Machine-learning estimates for known or invented materials (not first-principles results)

Calculations on Ca8Si3SnO16 (100) (Pbcm) with ML-r²SCAN yield a valence band maximum below the vacuum level of 5.43 eV.

With ML-r²SCAN+rVV10, we obtain for BeVSiSnS7 (010) (Pma2) a valence band maximum below the vacuum level of 6.09 eV.

Calculations on Ba2CdAs2 (130) (Cmc21) with ML-r²SCAN+rVV10 yield a valence band maximum below the vacuum level of 3.10 eV.

With ML-r²SCAN, we obtain for CuAl3O6 (10-11) (R32) a valence band maximum below the vacuum level of 7.04 eV.